Surrogate-model predictions for known or invented materials.

Compound & Space group & Functional & Result \\
\hline
Cu$_{4}$CrS$_{4}$ & No. 121 & ML-r2SCAN+rVV10, quasi-harmonic to first order & average linear CTE at 300 K (r2SCAN) 12.5 ppm/°C \\
Sc2Ag & Pnma & ML-r2SCAN, quasi-harmonic to first order & average linear CTE at 300 K (r2SCAN) 11.2 ppm/°C \\
Li6ThZr2N6 & P-31m & ML-r2SCAN, quasi-harmonic to first order & average linear CTE at 300 K (r2SCAN) 13.1 ppm/°C \\
CoTa$_{2}$C$_{3}$ & No. 71 & ML-r²SCAN & direction-averaged coefficient of linear thermal expansion (CLTE) at 300 K 6.1 ppm/°C \\
Y$_{4}$ZrSiO$_{10}$ & No. 6 & ML-r2SCAN, quasi-harmonic to first order & average linear CTE at 300 K (r2SCAN) 7.3 ppm/°C \\
HfC & No. 225 & ML-r²SCAN & direction-averaged coefficient of linear thermal expansion (CLTE) at 300 K 5.4 ppm/°C \\
La$_{8}$Y$_{7}$Sc$_{14}$In$_{3}$O$_{48}$ & No. 63 & ML-r2SCAN, quasi-harmonic to first order & average linear CTE at 300 K (r2SCAN) 7.7 ppm/°C \\
Hf$_{4}$Ga$_{2}$B$_{2}$IrN & No. 35 & ML-r2SCAN, quasi-harmonic to first order & average linear CTE at 300 K (r2SCAN) 7.5 ppm/°C \\
SrSc2O & R-3m & ML-r2SCAN+U & direction-averaged coefficient of linear thermal expansion (CLTE) at 300 K 13.5 ppm/°C \\
La$_{2}$GaO$_{3}$ & No. 186 & ML-r²SCAN & direction-averaged coefficient of linear thermal expansion (CLTE) at 300 K 9.6 ppm/°C \\
CdSiAsP & Cc & ML-r²SCAN & direction-averaged coefficient of linear thermal expansion (CLTE) at 300 K 5.5 ppm/°C \\
GeS$_{2}$ & No. 122 & ML-r²SCAN & direction-averaged coefficient of linear thermal expansion (CLTE) at 300 K 10.9 ppm/°C \\
ZrMnGa & No. 189 & ML-r2SCAN, quasi-harmonic to first order & average linear CTE at 300 K (r2SCAN) 11.3 ppm/°C \\
ScPtSn & F-43m & ML-r2SCAN, quasi-harmonic to first order & average linear CTE at 300 K (r2SCAN) 9.6 ppm/°C \\
Lu$_{4}$GaTe$_{3}$ & No. 65 & ML-r2SCAN+rVV10, quasi-harmonic to first order & average linear CTE at 300 K (r2SCAN) 11.4 ppm/°C \\
Sc$_{6}$As$_{4}$Se$_{9}$S$_{4}$ & No. 166 & ML-r2SCAN+rVV10 & direction-averaged coefficient of linear thermal expansion (CLTE) at 300 K 11.7 ppm/°C \\
Sr$_{5}$Sn$_{2}$Sb$_{6}$ & No. 55 & ML-r2SCAN+rVV10, quasi-harmonic to first order & average linear CTE at 300 K (r2SCAN) 14.3 ppm/°C \\
Fe$_{4}$Sn$_{5}$BiRh$_{7}$ & No. 143 & ML-r²SCAN & direction-averaged coefficient of linear thermal expansion (CLTE) at 300 K 11.2 ppm/°C \\
Nd$_{3}$YO$_{6}$ & No. 148 & ML-r²SCAN & direction-averaged coefficient of linear thermal expansion (CLTE) at 300 K 6.7 ppm/°C \\
Ba$_{2}$Nb$_{5}$Hf$_{9}$ & No. 123 & ML-r²SCAN & direction-averaged coefficient of linear thermal expansion (CLTE) at 300 K 8.6 ppm/°C \\
Ac7Rh9 & I4/mmm & ML-r²SCAN & direction-averaged coefficient of linear thermal expansion (CLTE) at 300 K 10.4 ppm/°C \\
Al$_{11}$Fe$_{3}$PtAu$_{7}$ & No. 221 & ML-r²SCAN & direction-averaged coefficient of linear thermal expansion (CLTE) at 300 K 13.3 ppm/°C \\
Y$_{42}$TlAs$_{14}$Ir$_{7}$Rh & No. 129 & ML-r²SCAN & direction-averaged coefficient of linear thermal expansion (CLTE) at 300 K 10.2 ppm/°C \\
Ca$_{5}$Ge$_{2}$As$_{6}$ & No. 55 & ML-r2SCAN+rVV10, quasi-harmonic to first order & average linear CTE at 300 K (r2SCAN) 14.7 ppm/°C \\